Machine-learning estimates, not calculations

α2-Ti₃Al(0001) on top of β-BaCu₄S₃(010) / ML-predicted r2SCAN+rVV10 (remark: this method failed a lab check: work of separation) / work of separation per unit area: 2.24 J/m2
cubic NbO(100) on top of pyrite CoS₂(100) / ML-predicted r2SCAN+rVV10 / work of separation per unit area: 3.17 J/m2
rock-salt SrPo(100) on top of tetragonal ZnGa₂Se₄(100) / ML-predicted r2SCAN+rVV10 / work of separation per unit area: 0.22 J/m2
cubic YN(100) on top of antiperovskite Na₃OCl(110) / ML-predicted r2SCAN+rVV10 / work of separation per unit area: 0.8 J/m2
orthorhombic perovskite SrRuO₃(010) on top of cubic IrP₃(100) / ML-predicted r2SCAN+rVV10 (remark: this method failed a lab check: work of separation) / work of separation per unit area: 2.44 J/m2
hexagonal Co(0001) on top of rhombohedral CaCN₂(011̄2) / ML-predicted r2SCAN+rVV10 (remark: this method failed a lab check: work of separation) / work of separation per unit area: 0.73 J/m2
cubic Nb₃Sn(111) on top of trigonal ZrS₂(0001) / ML-predicted r2SCAN+rVV10 (remark: this method failed a lab check: work of separation) / work of separation per unit area: 1.91 J/m2
bcc Li(110) on top of hexagonal Sc₅Ge₃(101̄0) / ML-predicted r2SCAN+rVV10 / work of separation per unit area: 1.67 J/m2
wurtzite-derived Mg₂PN₃(100) on top of rhombohedral ScCl₃(0001) / ML-predicted r2SCAN+rVV10 / work of separation per unit area: 0.27 J/m2
P63/mmc Ti(0001) on Fm-3m RbBr(100) / ML-predicted r2SCAN+rVV10 (remark: this method failed a lab check: work of separation) / work of separation per unit area: 0.52 J/m2
fcc Pt(111) on top of tetragonal SrTiN₂(001) / ML-predicted r2SCAN+rVV10 (remark: this method failed a lab check: work of separation) / work of separation per unit area: 1.54 J/m2
hexagonal Zr(0001) on top of hexagonal CdS(101̄0) / ML-predicted r2SCAN+rVV10 (remark: this method failed a lab check: work of separation) / work of separation per unit area: 2.32 J/m2
Pnma NiSi(001) on Fm-3m La(100) / ML-predicted r2SCAN+rVV10 / work of separation per unit area: 3.17 J/m2
cubic ErSb(100) on top of cubic AuZn(110) / ML-predicted r2SCAN+rVV10 / work of separation per unit area: 1.44 J/m2
tetragonal TiSb₂(101) on top of tetragonal CoPt(101) / ML-predicted r2SCAN+rVV10 / work of separation per unit area: 2.65 J/m2
R-3m Bi(0001) on Fm-3m Rb2PtCl6(111) / ML-predicted r2SCAN+rVV10 (remark: this method failed a lab check: work of separation) / work of separation per unit area: 0.3 J/m2